Neural-network predictions for possibly hypothetical materials (not calculations).

Task: estimate the ML-DFT (r2SCAN) result for CrMnGaC in P-3m1.
Answer: elastic anisotropy (universal index) 0.05

Task: estimate the ML-DFT (r2SCAN) result for orthorhombic Ga3Ge4Ni24Te in Cmm2.
Answer: elastic anisotropy (universal index) 0.19

Task: estimate the ML-DFT (r2SCAN) result for monoclinic InMn2O6Ta in P21/c.
Answer: elastic anisotropy (universal index) 0.11

Task: estimate the ML-DFT (r2SCAN) result for tetragonal Ag2Ca8Ga2In6Mg7 in P4/mmm.
Answer: elastic anisotropy (universal index) 0.6

Task: estimate the ML-r2SCAN+rVV10 result for BaIn2Se4 in I422.
Answer: elastic anisotropy (universal index) 0.4

Task: estimate the ML-DFT (r2SCAN) result for CoP2 in Pa-3.
Answer: elastic anisotropy (universal index) 0.20

Task: estimate the ML-DFT (r2SCAN) result for trigonal Ca3Cu3Ga in P312.
Answer: elastic anisotropy (universal index) 0.5

Q: What does ML-DFT (r2SCAN) give for La4Ti2Zn3 in P2/m?
A: The elastic anisotropy (universal index) is 0.9.

Q: What does ML-DFT (r2SCAN) give for BaLa2ZnPdAu4 in Amm2?
A: The elastic anisotropy (universal index) is 0.6.

Q: What does ML-DFT (r2SCAN) give for tetragonal SnSr5Y2 in I4/mcm?
A: The elastic anisotropy (universal index) is 0.8.

Q: What does ML-DFT (r2SCAN) give for orthorhombic IrNbNi2 in Pmmn?
A: The elastic anisotropy (universal index) is 0.4.

Task: estimate the ML-DFT (r2SCAN) result for monoclinic Ag8Au9Ga8Ir3 in C2/m.
Answer: elastic anisotropy (universal index) 1.0

Task: estimate the ML-DFT (r2SCAN) result for Mn3FeAl11 in P1.
Answer: elastic anisotropy (universal index) 0.3

Q: What does ML-DFT (r2SCAN) give for tetragonal AgAl4In3Mg2 in P-4m2?
A: The elastic anisotropy (universal index) is 0.6.

Q: What does ML-r2SCAN+rVV10 give for rhombohedral BaTe2Y in R3m?
A: The elastic anisotropy (universal index) is 1.4.

Q: What does ML-DFT (r2SCAN) give for ScCo6Cu6 in R-3m?
A: The elastic anisotropy (universal index) is 1.0.